Compound & Space group & System & Method & Result \\
\hline
Ge6 Pd7 Sc4 & Im$\bar{3}$m, cubic & Ge–Pd exchange defect, charge: 0 & ML-DFT (r2SCAN) & defect formation energy E$_{form}$ of a closely spaced antisite pair 1.32 eV \\
Ga4 In6 Ir1 Li5(111) slab & F$\bar{4}$3m, cubic & - & ML-r²SCAN+rVV10 & surface energy σ 0.76 J/m^2 \\
Pd3 Se2(0001) slab & R32, rhombohedral & - & ML-r²SCAN+rVV10 & work function 5.15 eV \\
Hg1 P4(01$\bar{1}$1) slab & P$\bar{3}$m1, trigonal & - & ML-DFT (r2SCAN) & surface energy σ 0.22 J/m^2 \\